# ML estimates for materials that may not exist (not calculations)

Cs₂BrF (No. 129) by ML-r²SCAN + spin-orbit coupling -> valence spin splitting 0.00 meV
Ga₂SeS₂ (No. 109) by ML-r²SCAN + spin-orbit coupling -> valence spin splitting 0.12 meV
SrBa₂Po₃ (No. 71) by ML-r²SCAN + spin-orbit coupling -> valence spin splitting 0.00 meV
C24H18Br10O10 (Pc) by ML-r²SCAN + spin-orbit coupling -> valence spin splitting 1.95 meV
Li₄Ge₉O₂₀ (No. 5) by ML-r²SCAN + spin-orbit coupling -> valence spin splitting 0.03 meV
Sr4Te3Se (P2/c) by ML-r²SCAN + spin-orbit coupling -> valence spin splitting 0.00 meV
ErBe₂In₄H₃O₁₁ (No. 160) by ML-r²SCAN + spin-orbit coupling -> valence spin splitting 0.03 meV
V₂Cl₄OF₄ (No. 148) by ML-r²SCAN + spin-orbit coupling -> valence spin splitting 0.00 meV
Na₂Lu₂MgSi₂O₉ (No. 12) by ML-r²SCAN + spin-orbit coupling -> valence spin splitting 0.00 meV
C₈H₁₀O₈P₂U (No. 14) by ML-r²SCAN + spin-orbit coupling -> valence spin splitting 0.00 meV
La₂AgTlSe₅ (No. 44) by ML-r²SCAN + spin-orbit coupling -> valence spin splitting 6.18 meV
CaAlBS3O13 (R3) by ML-r²SCAN + spin-orbit coupling -> valence spin splitting 0.07 meV
YSe2S (P21/m) by ML-r²SCAN + spin-orbit coupling -> valence spin splitting 0.00 meV
C₄₂H₂₄O₄ (No. 2) by ML-r²SCAN + spin-orbit coupling -> valence spin splitting 0.00 meV
B₇H₆N₂ (No. 4) by ML-r²SCAN + spin-orbit coupling -> valence spin splitting 0.00 meV
Th₅N₆H₂ (No. 119) by ML-r²SCAN + spin-orbit coupling -> valence spin splitting 21.13 meV
NaTlTeO₃ (No. 147) by ML-r²SCAN + spin-orbit coupling -> valence spin splitting 0.00 meV
C₉H₁₁TbO₄ (No. 2) by ML-r²SCAN + spin-orbit coupling -> valence spin splitting 0.00 meV
SrCeNb₂O₈ (No. 119) by ML-r²SCAN + spin-orbit coupling -> valence spin splitting 0.19 meV
HfMoO₄ (No. 65) by ML-r²SCAN + spin-orbit coupling -> valence spin splitting 0.00 meV
Al₃FeP₃SO₁₂ (No. 14) by ML-r²SCAN + spin-orbit coupling -> valence spin splitting 0.00 meV
C₈H₁₂Cl₂O₄ (No. 14) by ML-r²SCAN + spin-orbit coupling -> valence spin splitting 0.00 meV
OsAsP (No. 10) by ML-r²SCAN + spin-orbit coupling -> valence spin splitting 0.00 meV
Pu2Ag5As2O15 (Pbam) by ML-r²SCAN + spin-orbit coupling -> valence spin splitting 0.00 meV
KLiMoO₂F₄ (No. 2) by ML-r²SCAN + spin-orbit coupling -> valence spin splitting 0.00 meV
TlAlSiO₄ (No. 173) by ML-r²SCAN + spin-orbit coupling -> valence spin splitting 1.20 meV
C7H18Br2N4OThS (P-1) by ML-r²SCAN + spin-orbit coupling -> valence spin splitting 0.00 meV
C₄H₄Bi₆Ga₂S₂ (No. 14) by ML-r²SCAN + spin-orbit coupling -> valence spin splitting 0.00 meV
La₅Sn₃N₉ (No. 41) by ML-r²SCAN + spin-orbit coupling -> valence spin splitting 0.34 meV
BaCaZnP2 (Cmc21) by ML-r²SCAN + spin-orbit coupling -> valence spin splitting 7.14 meV
Ni₂Sn₃O₈ (No. 1) by ML-r²SCAN + spin-orbit coupling -> valence spin splitting 0.76 meV
ScBrCl2 (P21/m) by ML-r²SCAN + spin-orbit coupling -> valence spin splitting 0.00 meV